Predictions of a model fitted to DFT for possibly hypothetical materials:

crystal	theory	film–substrate separation [Å]
Tl(0001)–γ-LiAlO2-structured LiAlO2(100) interface	ML-r2SCAN+rVV10	3.02
Pt3Sn(111)–Hf-terminated aluminium diboride-structured HfB2(0001) interface	ML-r2SCAN+rVV10	2.31
Ca(001)–thortveitite-structured Sc2Si2O7(111) interface	ML-r2SCAN+rVV10	1.54
Bi(0001) on O-ended PdCoO2(0001) (delafossite structure)	ML-r2SCAN+rVV10	2.08
In(101)–Al-terminated 211 MAX-structured V2AlC(0001) interface	ML-r2SCAN+rVV10	2.57
Li(110)–SiO2(0001) (quartz type) interface	ML-r2SCAN+rVV10	2.72
In(101)–ThH2-structured Pt2Si(100) interface	ML-r2SCAN+rVV10	2.22